Surrogate-model predictions for real and hypothetical materials.

## interface of Al0.0625Ga0.9375As0.4375Sb0.5625 with InAlAs (In fraction 0.875) (substrate: In0.625Al0.375As(001))
ML-HSE06 + SOC results
remark: this method failed a lab check
electron barrier from the first layer into the second: -0.51 eV

## interface of In0.875Ga0.125As0.8125P0.1875 with Al0.625Ga0.375As0.4375Sb0.5625 (substrate: InAs0.75P0.25(001))
ML-HSE06 + SOC results
remark: this method failed a lab check
electron barrier from the first layer into the second: 1.08 eV

## interface of InP with GaAsSb (Sb fraction 0.4375) (substrate: GaSb(110))
ML-HSE06 + SOC results
remark: this method failed a lab check
electron barrier from the first layer into the second: -0.05 eV

## interface of ZnSeTe (Te fraction 0.75) with MgSSe (Se fraction 0.8125) (substrate: InP(001))
ML-HSE06 + SOC results
remark: this method failed a lab check
electron barrier from the first layer into the second: -0.05 eV

## interface of AlAsSb (Sb fraction 0.25) with Hg0.4375Zn0.5625Se0.125Te0.875 (substrate: ZnTe(001))
ML-HSE06 + SOC results
remark: this method failed a lab check
electron barrier from the first layer into the second: -0.32 eV

## interface of GaAsSb (Sb fraction 0.875) with In0.1875Al0.8125As0.125Sb0.875 (substrate: GaSb(001))
ML-HSE06 + SOC results
remark: this method failed a lab check
electron barrier from the first layer into the second: 0.63 eV

## interface of AlGaSb (Al fraction 0.25) with MgSTe (Te fraction 0.5625) (substrate: GaSb(001))
ML-HSE06 + SOC results
remark: this method failed a lab check
electron barrier from the first layer into the second: 0.33 eV

## interface of InGaSb (In fraction 0.3125) with In0.4375Al0.5625As0.6875Sb0.3125 (substrate: In0.9375Ga0.0625P(001))
ML-HSE06 + SOC results
remark: this method failed a lab check
electron barrier from the first layer into the second: 0.04 eV